Estimates for ideal, clean interfaces

{"compound": "Cmmm Nb5B6(010) on Pnma CoB(001)", "method": "surrogate r2SCAN+rVV10", "work of separation [J/m²]": 4.9}